Approximate values from a learned model for materials that may not exist:

tetragonal CaNiMoO$_{9}$V$_{2}$ (space group #129) by ML-r2SCAN+U => electron effective mass 6.6 electron masses
triclinic MoK$_{4}$O$_{5}$ (space group #2) by ML-DFT-r2SCAN => electron effective mass 9.7 electron masses
orthorhombic TlAsH$_{6}$NCl (space group #20) by ML-r2SCAN+rVV10 => electron effective mass 0.53 electron masses
monoclinic TeH$_{8}$SeN$_{3}$ (space group #14) by ML-r2SCAN+rVV10 => electron effective mass 1.01 electron masses
monoclinic C$_{7}$H$_{8}$N$_{2}$O (space group #4) by ML-r2SCAN+rVV10 => electron effective mass 4.8 electron masses
monoclinic Ag$_{2}$RbF$_{7}$ (space group #15) by ML-DFT-r2SCAN => electron effective mass 4.5 electron masses
rhombohedral La$_{6}$Cd$_{2}$SiMoO$_{16}$ (space group #148) by ML-DFT-r2SCAN => electron effective mass 7.1 electron masses
orthorhombic C$_{12}$H$_{15}$NO$_{2}$ (space group #43) by ML-DFT-r2SCAN => electron effective mass 6.2 electron masses
Ca2GaTaO6 (space group P-1) by ML-DFT-r2SCAN => electron effective mass 1.35 electron masses
tetragonal YLaS$_{2}$F$_{2}$ (space group #99) by ML-DFT-r2SCAN => electron effective mass 0.43 electron masses
Cs4KReO6 (space group C2/m) by ML-DFT-r2SCAN => electron effective mass 1.12 electron masses
RaTl2As2P2O14 (space group P63mc) by ML-r2SCAN+U => electron effective mass 0.45 electron masses